ML estimates for possibly hypothetical materials:

Q: What does ML-r2SCAN with HSE06 band edges give for the GaN(0001)–La4Rh3 interface (remark: this method failed a lab check)?
A: The electron barrier is 0.59 eV.

Q: What does ML-r2SCAN with HSE06 band edges give for the SiGe(001)–Ca3Au interface (remark: this method failed a lab check)?
A: The electron barrier is 0.31 eV.

Q: What does ML-r2SCAN with HSE06 band edges give for V2AlC on Ge(001) (remark: this method failed a lab check)?
A: The electron barrier is 0.52 eV.

Q: What does ML-r2SCAN with HSE06 band edges give for the InGaAs2(001)–Rh2Sn interface (remark: this method failed a lab check)?
A: The electron barrier is 0.03 eV.

Q: What does ML-r2SCAN with HSE06 band edges give for ZrZn on β-Ga2O3(-201) (remark: this method failed a lab check)?
A: The electron barrier is -0.24 eV.

Q: What does ML-r2SCAN with HSE06 band edges give for the 4H-SiC(000-1)–Ti3Cu4 interface (remark: this method failed a lab check)?
A: The electron barrier is 1.13 eV.

Task: estimate the ML-r2SCAN with HSE06 band edges result for the Si(111)–EuSi2 interface (remark: this method failed a lab check).
Answer: electron barrier 0.54 eV

Task: estimate the ML-r2SCAN with HSE06 band edges result for the CdSe(000-1)–WP2 interface (remark: this method failed a lab check).
Answer: electron barrier 0.26 eV

Task: estimate the ML-r2SCAN with HSE06 band edges result for the ZnO(10-10)–Zr3Si2 interface (remark: this method failed a lab check).
Answer: electron barrier -0.20 eV

Task: estimate the ML-r2SCAN with HSE06 band edges result for ZrSi2 on InAlAs2(110) (remark: this method failed a lab check).
Answer: electron barrier 0.50 eV

Q: What does ML-r2SCAN with HSE06 band edges give for Ta2B on Si(111), with segregated Sc (remark: this method failed a lab check)?
A: The electron barrier is 0.35 eV.

Q: What does ML-r2SCAN with HSE06 band edges give for TiNi3 on GaP(110) (remark: this method failed a lab check)?
A: The electron barrier is 1.17 eV.

Task: estimate the ML-r2SCAN with HSE06 band edges result for the AlN(0001)–CuTe interface (remark: this method failed a lab check).
Answer: electron barrier 1.85 eV

Task: estimate the ML-r2SCAN with HSE06 band edges result for the SiGe(110)–TaRh3 interface (remark: this method failed a lab check).
Answer: electron barrier 0.76 eV

Q: What does ML-r2SCAN with HSE06 band edges give for the AlSb(001)–TaNi2 interface (remark: this method failed a lab check)?
A: The electron barrier is 1.03 eV.

Task: estimate the ML-r2SCAN with HSE06 band edges result for the Ga2AsSb(001)–Pt2Ga3 interface (remark: this method failed a lab check).
Answer: electron barrier 0.19 eV